Estimated by a model fitted to DFT

| Compound | Functional | Remark | Ideal work of separation (W_sep) [J m-2] |
|---|---|---|---|
| cubic RuAl(110) grown on cubic PrN(100) | surrogate r2SCAN+rVV10 | this method failed a lab check: work of separation | 2.06 |